## DyCaAl (C2/m, No. 12)
ML-r²SCAN results
energy of formation: -0.25 eV per atom

## LiMn2Ga (Pmc21, No. 26)
ML-r²SCAN results
predicted band gap: 0.00 eV

## MoAl15Sb8Sn8 (C2, No. 5)
ML-r2SCAN+rVV10 results
bulk modulus: 56 GPa

## Sc7N9 (P4/mmm, No. 123)
ML-r²SCAN results
bulk modulus: 150 GPa

## WSSe monolayer (S side down)/Zn(0001) interface
ML-r2SCAN+rVV10 with HSE06 band edges results
remark: this method failed a lab check
electron barrier: 0.37 eV

## MnNi4Au (F-43m, No. 216), (210) surface plane
ML-r²SCAN results
surface energy: 2.04 J/m²

## amorphous 81.7TeO2·18.3Al2O3
ML-r2SCAN+rVV10 results
remark: a learned potential made the glass
Young's modulus: 53 GPa

## Ti2WNi (Fm-3m, No. 225)
ML-r²SCAN results
mean linear thermal expansion at 300 K: 7.1 ppm/K

## H32C7N6O7 (C2221, No. 20)
ML-HSE06 results
electronic permittivity: 2.27

## Ba3PbO4 (Pmn21, No. 31), (110) surface plane
ML-r²SCAN results
ionization potential: 3.42 eV

## interface between Pt3Sn(111) and LiCl(001)
ML-r2SCAN+rVV10 with HSE06 band edges results
electron barrier: 4.60 eV

## AcVO3 (Pmm2)
ML-PBEsol+U results
electronic permittivity: 6.24

## NaSrCrF6 (P312, No. 149)
ML-r2SCAN+U results
hole mass: 42 m_e

## Ag3(BF4)S (P213)
ML-r2SCAN+rVV10 results
predicted band gap: 1.82 eV

## Bi6TeO12 (R-3, No. 148), at a temperature of 300 K
ML-r2SCAN+rVV10 results
isotopically pure lattice thermal conductivity: 2.53 W/(m K)

## CaO (Fm-3m, No. 225), Na-on-Ca substitution (Na_Ca)
ML-r2SCAN with HSE06 band edges results
remark: further charges may be stable
transition level above valence band (0/-1): 0.77 eV

## amorphous Zr58Bi42 oxide
ML-r2SCAN+rVV10 results
remark: a learned potential made the glass
density: 6.87 g/cm³

## ZnGeP2 (I-42d), Re on Zn's site
ML-r2SCAN with HSE06 band edges results
remark: further charges may be stable
transition level above valence band (+1/0): 0.82 eV

## ScFeSn2F14 (P21, No. 4)
ML-r2SCAN0 results
electronic permittivity: 2.17

## In7Cr9S24 (Cm, No. 8), F-on-S substitution (F_S)
ML-r2SCAN+rVV10 with HSE06 band edges results
remark: further charges may be stable
transition level above valence band (0/-1): 1.61 eV

## amorphous Fe75P11Pb14
ML-r²SCAN results
remark: a learned potential made the glass
density: 8.16 g/cm³

## Y2MgSiO6 (R-3)
ML-r²SCAN results
hole mass: 1.68 m_e

## amorphous Ga32Al14S54
ML-r2SCAN+D3 results
remark: a learned potential made the glass
predicted gap without tail states: 2.60 eV

## Cu5MoO5 (C2/m, No. 12)
ML-r2SCAN+U results
energy of formation: -0.95 eV per atom

## Mg3CaO4 (Cm)
ML-r²SCAN results
mean lattice thermal conductivity with one isotope of each element at 300 K by the Boltzmann equation in r2SCAN: 25.8 W/(m K)

## C7H5NdO7S (P21/c, No. 14)
ML-r2SCAN+rVV10 results
mean electron mass: 5.4 electron masses

## InTa on an a-ZrO2 substrate
ML-r²SCAN results
remark: a learned potential made the glass; this method failed a lab check
effective work function: 4.02 eV

## PrH2(111) on a PrSF(001) substrate
ML-r2SCAN+rVV10 results
remark: this method failed a lab check
work of separation: 1.13 J/m²

## In0.1875Al0.25Ga0.5625As/HgZnS (31.25% Hg) heterojunction, (001) orientation, at the in-plane lattice constant of AlAs0.6875P0.3125
ML-HSE06 + SOC results
remark: this method failed a lab check
hole barrier from the first layer into the second: 1.12 eV

## SnS monolayer/Zn(10-10) interface
ML-r2SCAN+rVV10 with HSE06 band edges results
remark: this method failed a lab check
electron barrier: 0.94 eV

## Cr2Ni9Sb (P4/mmm)
ML-r²SCAN results
predicted band gap: 0.00 eV

## amorphous Ni56Ca26P9Si9
ML-r²SCAN results
remark: a learned potential made the glass; the modulus is about 15% above a fully relaxed glass's
Young's modulus: 69 GPa